Output of a DFT surrogate for real and hypothetical materials (not first-principles results).

According to ML-r2SCAN meta-GGA, the (112) Ca2Rh2ErC surface in I4/mmm has a work function Φ of 3.04 eV.

According to ML-r2SCAN meta-GGA, Mo2ScTlO8 in P-3m1 has a static k value of 12.0.

At the ML-r2SCAN meta-GGA level, a Sn3Zr gate electrode on HfO2 (remark: a learned potential made the glass; this method failed a lab check) shows an EWF of 4.01 eV.

At the ML-DFT (PBEsol) level, In6NiCa in P4/mmm shows an estimated E_gap of 0.00 eV.

According to ML-r2SCAN meta-GGA, In9Sc2Sr in P4/mmm has an estimated E_gap of 0.00 eV.

According to ML-HSE06 on a learned potential's paths, barium hopping between interstitial positions in Sn2Ba5As6 in Pbam (ion charge: 2, path: the easiest) has an Em of 0.75 eV.

At the ML-r2SCAN+rVV10 level, Au4InCdAl2 in P-42m shows a modulus of rigidity (G) of 24.3 GPa.

At the ML-r2SCAN with HSE06 band edges level, fluorine substituting for oxygen in VScO4 in I41/amd (remark: further charges may be stable) shows a transition level ε(0/+1) measured from the VBM of 3.17 eV.